Machine-learning estimates, not calculations

According to ML-r2SCAN+rVV10, the bct In(110)/rhombohedral Ti2O3(0001) interface has a work of separation per unit area of 1.48 J/m2.
According to ML-r2SCAN+rVV10, the cubic TaC(100)/monoclinic Cu6Sn5(001) interface has a work of separation per unit area of 1.75 J/m2.
At the ML-r2SCAN+rVV10 level, the antifluorite K2S(111)/rhombohedral Bi2Te2Se(0001) interface shows a work of separation per unit area of 0.23 J/m2.
At the ML-r2SCAN+rVV10 level, the tetragonal VNi3(001)/cubic RuAl(110) interface shows a work of separation per unit area of 5.09 J/m2.
According to ML-r2SCAN+rVV10, the tetragonal Ni3P(110)/tetragonal Hf2Si(001) interface has a work of separation per unit area of 4.17 J/m2.
At the ML-r2SCAN+rVV10 level, the face-centered cubic Pt(111)/orthorhombic PtGe2(110) interface shows a work of separation per unit area of 3.26 J/m2.
According to ML-r2SCAN+rVV10, the rutile-type RuO2(100)/orthorhombic PtGeSe(010) interface (remark: this method failed a lab check: work of separation) has a work of separation per unit area of 0.56 J/m2.
At the ML-r2SCAN+rVV10 level, I4/mcm W5Si3(101) on R-3m NaTlO2(10-14) (remark: this method failed a lab check: work of separation) shows a work of separation per unit area of 2.24 J/m2.
At the ML-r2SCAN+rVV10 level, Ag(001) on PdSi(111) (MnP structure) (remark: this method has passed no lab check, and failed one on pairs that react) shows an interface separation energy of 2.05 J/m2.
According to ML-r2SCAN+rVV10, CuZn(110) on YOF(0001) (rhombohedral oxyfluoride structure) (remark: this method failed a lab check: a work of adhesion's change between two substrates) has an interface separation energy of 0.38 J/m2.
According to ML-r2SCAN+rVV10, C2/m Sr2Ru3O10(100) on Pm-3m PbTiO3(110) (remark: this method failed a lab check: work of separation) has a work of separation per unit area of 1.08 J/m2.
At the ML-r2SCAN+rVV10 level, the CsCl-type YAg(110)/cubic LaTe(100) interface shows a work of separation per unit area of 1.2 J/m2.